# Learned estimates of DFT results (not calculations)

Calculations on the interface between Ag (111) and MoB2 (01−12) (rhombohedral MoB2 type) with ML-r²SCAN+rVV10 (remark: this method failed a lab check) yield an interfacial work of separation of 2.41 J m-2.
Calculations on the interface between K (110) and AlF3 (11−20) (rhombohedral trifluoride type) with ML-r²SCAN+rVV10 (remark: this method failed a lab check) yield an interfacial work of separation of 0.52 J m-2.
Calculations on the interface between AgMg (110) and KMgF3 (110) (cubic perovskite type) with ML-r²SCAN+rVV10 (remark: this method failed a lab check) yield an interfacial work of separation of 0.68 J m-2.
With ML-r²SCAN+rVV10, we obtain for the interface between Ir (111) and LiTaO3 (10−10) (lithium niobate type) (remark: this method failed a lab check) an interfacial work of separation of 1.28 J m-2.
With ML-r²SCAN+rVV10, we obtain for Pt3Sn(111) on LaGaO3(010) (orthorhombic perovskite structure) (remark: this method failed a lab check) an interfacial work of separation of 1.94 J m-2.
With ML-r²SCAN+rVV10, we obtain for the interface between W (110) and Ca-terminated CaZrO3 (010) (orthorhombic perovskite type) (remark: this method failed a lab check) an interfacial work of separation of 1.48 J m-2.
With ML-r²SCAN+rVV10, we obtain for CuZn(110) on ScPO4(100) (zircon structure) (remark: this method failed a lab check) an interfacial work of separation of 0.55 J m-2.
Calculations on the interface between Ru (0001) and WC-terminated W2C (110) (ζ-Fe2N type) with ML-r²SCAN+rVV10 (remark: this method failed a lab check) yield an interfacial work of separation of 4.96 J m-2.
Calculations on the interface between Mo (110) and LiNbO3 (11−20) (lithium niobate type) with ML-r²SCAN+rVV10 (remark: this method failed a lab check) yield an interfacial work of separation of 2.13 J m-2.
Calculations on the interface between Ag (111) and B-terminated TiB2 (0001) (aluminium diboride type) with ML-r²SCAN+rVV10 (remark: this method failed a lab check) yield an interfacial work of separation of 2.82 J m-2.
With ML-r²SCAN+rVV10, we obtain for RuAl(110) on TiO2-ended SrTiO3(001) (cubic perovskite structure) (remark: this method failed a lab check) an interfacial work of separation of 1.71 J m-2.
With ML-r²SCAN+rVV10, we obtain for the interface between Os (0001) and AlF3 (01−12) (rhombohedral trifluoride type) (remark: this method failed a lab check) an interfacial work of separation of 0.46 J m-2.
Calculations on the interface between Cr (110) and KBr (110) (rock salt type) with ML-r²SCAN+rVV10 (remark: this method failed a lab check) yield an interfacial work of separation of 0.61 J m-2.
Calculations on Au(111) on Si-ended Ti3SiC2(0001) (312 MAX structure) with ML-r²SCAN+rVV10 (remark: this method failed a lab check) yield an interfacial work of separation of 2.61 J m-2.
With ML-r²SCAN+rVV10, we obtain for the interface between Zn (0001) and Mg-terminated MgB2 (0001) (aluminium diboride type) (remark: this method failed a lab check) an interfacial work of separation of 1.74 J m-2.
Calculations on the interface between Ce (001) and TaN (11−20) (ε-TaN structure) with ML-r²SCAN+rVV10 (remark: this method failed a lab check) yield an interfacial work of separation of 2.99 J m-2.
Calculations on the interface between La (111) and Mg2SiO4 (100) (olivine type) with ML-r²SCAN+rVV10 (remark: this method failed a lab check) yield an interfacial work of separation of 1.24 J m-2.
With ML-r²SCAN+rVV10, we obtain for the interface between K (110) and AlF3 (10−10) (rhombohedral trifluoride type) (remark: this method failed a lab check) an interfacial work of separation of 0.59 J m-2.
Calculations on Rh(111) on HfC(001) (rock salt structure) with ML-r²SCAN+rVV10 (remark: this method failed a lab check) yield an interfacial work of separation of 3.62 J m-2.
With ML-r²SCAN+rVV10, we obtain for Os(0001) on TiO2(101) (anatase structure) (remark: this method failed a lab check) an interfacial work of separation of 1.16 J m-2.
With ML-r²SCAN+rVV10, we obtain for the interface between Ni (111) and V-terminated V3Si (001) (A15 type) (remark: this method failed a lab check) an interfacial work of separation of 4.57 J m-2.
With ML-r²SCAN+rVV10, we obtain for the interface between CuAu (101) and Pd2Si (0001) (Fe2P type) (remark: this method failed a lab check) an interfacial work of separation of 2.59 J m-2.
With ML-r²SCAN+rVV10, we obtain for the interface between Pt (111) and MoN (10−11) (δ-MoN type) (remark: this method failed a lab check) an interfacial work of separation of 3.76 J m-2.
With ML-r²SCAN+rVV10, we obtain for the interface between Ag (111) and Mo-terminated MoB2 (0001) (rhombohedral MoB2 type) (remark: this method failed a lab check) an interfacial work of separation of 3.09 J m-2.